tetragonal Sn2Cu6Sr(111) in P4/mmm by ML-RPBE -> adsorption energy of S by RPBE -1.39 eV
In0.9375Ga0.0625P/Cd0.3125Mg0.6875Se on InP(110) by ML-HSE06 with spin–orbit coupling (remark: this method failed a lab check) -> electron barrier from the first layer into the second 0.41 eV
amorphous La64W30Si6 alloy by ML-r²SCAN (remark: a learned potential made the glass; the modulus is about 15% above a fully relaxed glass's) -> Young's modulus 39.2 GPa
MnUI6 in P-31m by ML-r2SCAN+U+rVV10 -> mean electron effective mass 7.2 electron masses
rhombohedral Zr5Sc3N8(01-12) in R-3m by ML-r²SCAN -> adsorption energy of OOH by r2SCAN 1.79 eV
Pt3Sn(111) on SnO2(100) (rutile structure) by ML-r2SCAN+rVV10 (remark: this method failed a lab check) -> work of separation 1.18 J/m²
orthorhombic UHf2 in Pnma, Hf vacancy diffusion, path: the easiest by ML-r2SCAN on a learned potential's paths -> migration barrier 0.70 eV
Ag2ZnAsS4 in I-4 by ML-r2SCANh -> static dielectric constant 10.8
monoclinic PdTiO2F2 in C2, temp. 300 K by ML-r2SCAN+U -> isotopically pure lattice thermal conductivity 9.2 W/(m K)
monoclinic InHCl4 in P21/m by ML-r2SCAN+U+rVV10 -> hole mass 3.5 m_e
Sr8U3AuTe2 in C2 by ML-r2SCAN+rVV10 -> estimated band gap 0.00 eV
rhombohedral Zn16PdDy2 in R3m by ML-r²SCAN -> bulk modulus 100 GPa